Estimates for ideal, clean interfaces

C2/c LaNbO4 (110)/P3121 Se (10-10) interface by estimated r2SCAN+rVV10 -> work of separation 0.5 J/m^2